## AlN(0001) with a MoN overlayer
ML-DFT (r2SCAN) results
specific interfacial energy: -2.2 J/m^2

## Zr2N2Se (P63/mmc), Se on N's site
ML-hybrid DFT (HSE06) results
remark: further charges may be stable
(+1/0) CTL above the VBM: 1.2 eV

## Zr4Co4Si7 (I4/mmm), Co and Si on each other's sites, charge: 0
ML-DFT (r2SCAN) results
formation energy of a close antisite pair: 1.8 eV

## Ca4Ta2O9 (P21/c), Tm on Ca's site, in the growth that favours it most
ML-r2SCAN with HSE06 band edges results
remark: further charges may be stable
formation energy for E$_F$ in the middle of the band gap: -1.5 eV